Crystal, Space group, Theory, Interband contribution to ε2 at 3 eV
La₃SiN₃, Cmcm, ML-r²SCAN, 5.96
Sc16Fe3Si3Ni18Sn2, P-42m, ML-r²SCAN, 13.3
Pt₂IrNi, R3m, ML-r²SCAN, 13.9
Pd₂MgTb, Fm3̄m, ML-r²SCAN, 6.29
Ni₃Ga₂AlZr₆, C2, ML-r²SCAN, 14.7
SnY₆Ge₂Te₃, I4/mcm, ML-r²SCAN+rVV10, 9.1
RhTaTi₃, C2/m, ML-r²SCAN, 16.7
Ag7O8(CO3), Fmm2, ML-r²SCAN, 6.01